Values estimated by a neural network for known or invented materials (not first-principles results)

[ML-DFT-r2SCAN] RbBrO3 (R3m), neutral O monovacancy, O-rich: defect formation energy = 1.1 eV
[ML-DFT-r2SCAN] AgMg3O4 (Pm-3m), neutral O vacancy, O-rich: defect formation energy = 2.5 eV
[ML-DFT-r2SCAN] Nb4MgO11 (P6_322), neutral O monovacancy, O-rich: defect formation energy = 4.7 eV
[ML-DFT-r2SCAN] AlCuCaBa (Cm), neutral Ca monovacancy, Ca-rich: defect formation energy = 1.4 eV
[ML-DFT-r2SCAN] InHf3N2 (P63/mmc), neutral N vacancy, N-rich: defect formation energy = 3.7 eV
[ML-DFT-r2SCAN] Mg3Pt2Si2 (Pbcm), neutral Pt vacancy, Pt-rich: defect formation energy = 2.8 eV
[ML-DFT-r2SCAN] Sn3SiO8 (I-42m), neutral Sn monovacancy, Sn-rich: defect formation energy = 11.0 eV
[ML-DFT-r2SCAN] SnIn2O5 (Cc), neutral O monovacancy, O-rich: defect formation energy = 3.8 eV
[ML-DFT-r2SCAN] Mn5Al3 (C2/c), neutral Al vacancy, Al-rich: defect formation energy = 2.0 eV
[ML-r2SCAN+rVV10] Co2MnAs (Cmcm), neutral As monovacancy, As-rich: defect formation energy = 2.4 eV
[ML-r2SCAN+rVV10] SiSbTe3 (R-3), neutral Si monovacancy, Si-rich: defect formation energy = 0.9 eV
[ML-DFT-r2SCAN] Cr7Al3Te16 (R3m), neutral Te monovacancy, Te-rich: defect formation energy = 1.7 eV
[ML-DFT-r2SCAN] SnIr (P6_3/mmc), neutral Ir monovacancy, Ir-rich: defect formation energy = 0.7 eV
[ML-r2SCAN+rVV10] Bi2PbK2 (C2/m), neutral K monovacancy, K-rich: defect formation energy = 1.7 eV
[ML-DFT-r2SCAN] Pt3Pd7NiZn4 (Pmm2), neutral Zn monovacancy, Zn-rich: defect formation energy = 2.3 eV
[ML-DFT-r2SCAN] OsRuRe (Cmcm), neutral Re monovacancy, Re-rich: defect formation energy = 3.1 eV
[ML-DFT-r2SCAN] ZrNbN3 (Ibca), neutral N vacancy, N-rich: defect formation energy = 2.0 eV
[ML-DFT-HSE06] MoPbO4 (I4_1/a), neutral O monovacancy, O-rich: defect formation energy = 4.6 eV
[ML-DFT-r2SCAN] PdLaAsO (P4/nmm), neutral O monovacancy, O-rich: defect formation energy = 5.5 eV
[ML-DFT-r2SCAN] Co3Fe2Sc3 (Cmcm), neutral Sc monovacancy, Sc-rich: defect formation energy = 2.9 eV
[ML-DFT-r2SCAN] BaSnP2C2N8 (P-3), neutral N vacancy, N-rich: defect formation energy = 2.3 eV
[ML-r2SCAN+rVV10] NbAs14S65 (P4bm), neutral S monovacancy, S-rich: defect formation energy = 0.1 eV
[ML-DFT-r2SCAN] CrBeCsS3 (Cmcm), neutral Cr monovacancy, Cr-rich: defect formation energy = 5.1 eV
[ML-r2SCAN+rVV10] Ca2CdAs2 (Ibam), neutral Ca vacancy, Ca-rich: defect formation energy = 3.9 eV
[ML-DFT-r2SCAN] C7H3NO4Pb (P2_1/c), neutral O monovacancy, O-rich: defect formation energy = 3.5 eV
[ML-DFT-r2SCAN] Ru2HfB4 (Immm), neutral B monovacancy, B-rich: defect formation energy = 0.6 eV
[ML-DFT-r2SCAN] FeV3Hf2 (R-3m), neutral Fe monovacancy, Fe-rich: defect formation energy = 3.1 eV
[ML-DFT-r2SCAN] Na2BiNbO6 (R3), neutral Na vacancy, Na-rich: defect formation energy = 4.9 eV
[ML-r2SCAN+rVV10] GeS2 (P-3m1), neutral Ge monovacancy, Ge-rich: defect formation energy = 2.9 eV
[ML-DFT-r2SCAN] Sc15YGe32 (Cm), neutral Ge monovacancy, Ge-rich: defect formation energy = 0.0 eV
[ML-DFT-r2SCAN] Sr8Si11 (Imm2), neutral Si monovacancy, Si-rich: defect formation energy = 0.9 eV
[ML-DFT-r2SCAN] Mo4V2Ti6N11 (Cm), neutral N monovacancy, N-rich: defect formation energy = 1.2 eV